Q: What does ML-r2SCAN+rVV10 give for LuSr₃NaSbAsTe₂ (P2₁/c)?
A: The volume per atom is 32.5 A^3/atom.